Predictions of a model fitted to DFT:

When Ca2CuUO6 in C2/c is calculated with ML-DFT-r2SCAN, the vibrational free energy (600 K) is -74 meV/atom.

When La2In13GaAu in C2/m is calculated with ML-DFT-r2SCAN, the interband ε2 (1 eV) is 68.

When AlB₁₆Rh₃₅Ru₅Y₁₆Zn₇ in P4/mmm, tetragonal is calculated with ML-DFT-r2SCAN, the unscreened plasma energy of free electrons is 2.8 eV.

When AsSe₄Zr in C2/m, monoclinic is calculated with ML-r2SCAN+rVV10, the interband ε2 (1.5 eV) is 7.